Predictions of a model fitted to DFT (not first-principles results).

compound & theory & valence-band edge of PbSe above that of Mg2Si [eV] \\
\hline
PbSe(100)/Mg2Si(110) & ML-r²SCAN+rVV10 with HSE06 band edges & -0.41 \\